Surrogate-model predictions

HfSiO4 (space group I41/amd), C on Hf's site next to Mo on Hf's site / estimated HSE06 hybrid DFT (remark: shallow levels aren't counted) / transition level above valence band (+2/+1) 2.7 eV
baddeleyite-type HfO<sub>2</sub>, Na at an interstitial site adjacent to a S-for-O substitution (Na<sub>i</sub>–S<sub>O</sub>) / ML-predicted HSE06 hybrid DFT / binding energy (positive if they attract) (S_O(0) + Na_i(0) → S_O–Na_i(0)) 0.34 eV
alpha-quartz SiO2 (space group P3221), interstitial Na next to interstitial O / estimated HSE06 hybrid DFT / binding energy (positive if they attract) (between neutral defects) 4.86 eV
ZrSiO4 (space group I41/amd), Al on Si's site next to Sn on Si's site / estimated HSE06 hybrid DFT / binding energy (positive if they attract) (between neutral defects) 0.08 eV
rutile SnO<sub>2</sub>, Cr hopping between interstitial positions, 4+ charge state / ML-estimated r2SCAN meta-GGA / migration barrier 1.19 eV
sinoite (Si<sub>2</sub>N<sub>2</sub>O), Te-for-O substitution adjacent to a B-for-Si substitution (TeO–BSi) / estimated HSE06 hybrid DFT (remark: shallow levels aren't counted) / transition level above valence band (0/-1) 2.61 eV
alpha-Al<sub>2</sub>O<sub>3</sub>, Ta-for-Al substitution adjacent to a B-for-Al substitution (TaAl–BAl) / ML-predicted HSE06 hybrid DFT (remark: shallow levels aren't counted) / transition level below conduction band (+1/0) 2.51 eV
beta-Ga<sub>2</sub>O<sub>3</sub> (space group C2/m), Hf-for-Ga substitution adjacent to an As-for-O substitution (HfGa–AsO) / ML-predicted HSE06 hybrid DFT (remark: shallow levels aren't counted) / transition level above valence band (+1/0) 2.15 eV
diamond cubic Si (space group Fd-3m), La on Si's site next to Te on Si's site / estimated HSE06 hybrid DFT / binding energy (positive if they attract) (La_Si(-1) + Te_Si(+1) → La_Si–Te_Si(0)) 1.15 eV
rhombohedral LaAlO3 (space group R-3c), Ni on La's site next to P on Al's site / ML-HSE06 hybrid DFT / binding energy (positive if they attract) (Fermi level at the valence band's top) -0.06 eV
3C-SiC (space group F-43m), Pt on Si's site next to Sn on Si's site / ML-predicted HSE06 hybrid DFT (remark: shallow levels aren't counted) / transition level above valence band (+1/0) 0.34 eV
BeO (space group P63mc), As migration by the interstitial mechanism, wurtzite, charge -1 / surrogate r2SCAN meta-GGA / migration barrier 1.35 eV
beta-Si<sub>3</sub>N<sub>4</sub> (space group P6<sub>3</sub>/m), Li at an interstitial site adjacent to a Cd-for-Si substitution (Li<sub>i</sub>–Cd<sub>Si</sub>) / estimated HSE06 hybrid DFT (remark: shallow levels aren't counted) / transition level above valence band (0/-1) 0.99 eV
bixbyite Sc<sub>2</sub>O<sub>3</sub>, Lu hopping between interstitial positions, 3+ charge state / ML-estimated r2SCAN meta-GGA / migration barrier 2.26 eV
2H-MoS<sub>2</sub>, Li at an interstitial site adjacent to a S monovacancy (Li<sub>i</sub>–V<sub>S</sub>) / surrogate HSE06 hybrid DFT / binding energy (positive if they attract) (v_S(0) + Li_i(+1) → v_S–Li_i(+1)) 0.27 eV
hexagonal BN, La hopping between interstitial positions, 1+ charge state / estimated r2SCAN meta-GGA / migration barrier 0.48 eV
orthorhombic YF<sub>3</sub>, Se hopping between interstitial positions, neutral charge state / ML-estimated r2SCAN meta-GGA / migration barrier 0.53 eV
HfZrO4 (space group Pc), Ca on Hf's site next to Mg on Hf's site, an ordered alloy / ML-estimated HSE06 hybrid DFT / binding energy (positive if they attract) (Ca_Hf(-2) + Mg_Hf(-2) → Ca_Hf–Mg_Hf(-4)) -0.54 eV
α-quartz GeO<sub>2</sub>, B hopping between interstitial positions, 3+ charge state / ML-predicted r2SCAN meta-GGA / migration barrier 0.83 eV
InP, In monovacancy adjacent to a Ta-for-In substitution (VIn–TaIn) / ML-estimated HSE06 hybrid DFT / binding energy (positive if they attract) (Ta_In(+2) + v_In(-1) → Ta_In–v_In(+1)) 0.96 eV
AlN (space group P63mc), Mo migration by the interstitial mechanism, wurtzite, charge 0 / surrogate r2SCAN meta-GGA / migration barrier 1.97 eV
zinc-blende ZnS, Hf hopping between interstitial positions, 2+ charge state / ML-HSE06 hybrid DFT / migration barrier 1.48 eV
2H-WS2 (space group P63/mmc), Sn on W's site next to Sn on W's site / surrogate HSE06 hybrid DFT / binding energy (positive if they attract) (between neutral defects) -0.09 eV
InGaZnO<sub>4</sub> (space group P2/m), Mn at an interstitial site adjacent to an O monovacancy (Mn<sub>i</sub>–V<sub>O</sub>), ordered alloy phase / ML-predicted HSE06 hybrid DFT / binding energy (positive if they attract) (between neutral defects) 0.76 eV
GaAs, Re-for-Ga substitution adjacent to a Cu-for-Ga substitution (ReGa–CuGa) / ML-predicted HSE06 hybrid DFT (remark: shallow levels aren't counted) / transition level above valence band (0/-1) 0.72 eV
C (space group Fd-3m), Na on C's site next to Ru on C's site / estimated HSE06 hybrid DFT / binding energy (positive if they attract) (between neutral defects) 7.71 eV
TiO2 (space group P42/mnm), Zn migration by the vacancy mechanism, rutile, on Ti's site, paired with a vacancy of Ti, charge -6 / estimated r2SCAN meta-GGA / migration barrier 1.58 eV
Cu<sub>2</sub>O (space group Pn-3m), Mn at an interstitial site adjacent to a Ga-for-Cu substitution (Mn<sub>i</sub>–Ga<sub>Cu</sub>) / estimated HSE06 hybrid DFT (remark: shallow levels aren't counted) / transition level above valence band (+3/+2) 0.07 eV
CdTe, Zr hopping between interstitial positions, 4+ charge state / ML-estimated r2SCAN meta-GGA / migration barrier 1.41 eV
zinc-blende BAs, Ru hopping between interstitial positions, 1+ charge state / ML-predicted HSE06 hybrid DFT / migration barrier 2 eV
monoclinic ZrO<sub>2</sub>, Sr-for-Zr substitution adjacent to a Ba-for-Zr substitution (SrZr–BaZr) / ML-estimated HSE06 hybrid DFT (remark: shallow levels aren't counted) / transition level above valence band (0/-2) 1.59 eV
bixbyite In<sub>2</sub>O<sub>3</sub> (space group Ia-3), F-for-O substitution adjacent to a Ba-for-In substitution (FO–BaIn) / ML-predicted HSE06 hybrid DFT (remark: shallow levels aren't counted) / transition level above valence band (+1/0) 0.49 eV